crystal, functional, result
cubic GaAs(111)B covered by cubic SrO(100), ML-r²SCAN+rVV10 with HSE06 band edges, VBO (SrO − GaAs) -2.36 eV
rhombohedral Sb2TeSe2(0001) covered by rhombohedral AlF3(11-20), ML-r²SCAN+rVV10 with HSE06 band edges, VBO (AlF3 − Sb2TeSe2) -7.25 eV
hexagonal MoSe2(0001) covered by rhombohedral LaAlO3(01-12), ML-r²SCAN+rVV10 with HSE06 band edges, VBO (LaAlO3 − MoSe2) -0.57 eV
I41/a BaWO4(001) on I-42m Ag2ZnSnS4(001), ML-r²SCAN+rVV10 with HSE06 band edges, VBO (BaWO4 − Ag2ZnSnS4) -2.94 eV
rhombohedral NaBiO3(0001) covered by trigonal AlPO4(0001), ML-r²SCAN+rVV10 with HSE06 band edges, VBO (AlPO4 − NaBiO3) 0.69 eV
P63/mmc TlInS2(0001) on P63mc AlN(11-20), ML-r²SCAN+rVV10 with HSE06 band edges, VBO (TlInS2 − AlN) 2.22 eV
orthorhombic Sr2Si(100) covered by cubic InAs(110), ML-r²SCAN+rVV10 with HSE06 band edges, VBO (InAs − Sr2Si) -0.28 eV
cubic Si(110) covered by trigonal CaCd2P2(0001), ML-r²SCAN+rVV10 with HSE06 band edges, VBO (CaCd2P2 − Si) -0.04 eV
P4mm BaTiO3(100) on R-3c Ga2O3(0001), ML-r²SCAN+rVV10 with HSE06 band edges, VBO (BaTiO3 − Ga2O3) 0.65 eV
tetragonal MgF2(110) covered by trigonal CaMg2Sb2(0001), ML-r²SCAN+rVV10 with HSE06 band edges, VBO (CaMg2Sb2 − MgF2) 7.04 eV
zinc-blende ZnTe(110) covered by cubic ScAuSn(110), ML-r²SCAN+rVV10 with HSE06 band edges, VBO (ScAuSn − ZnTe) 1.46 eV
rhombohedral YOF(0001) covered by rutile CoF2(100), ML-r²SCAN+rVV10 with HSE06 band edges, VBO (CoF2 − YOF) 0.38 eV